Machine-learning estimates, not calculations

formula	symmetry	system	method	E_bind (neutral defects, positive if bound) [eV]
wurtzite gallium(III) nitride	P63mc	Zn_Ga-Cd_Ga complex	ML-estimated HSE	0.36
c-elemental silicon	-	Se_Si-Ag_Si complex	ML-estimated HSE	2.24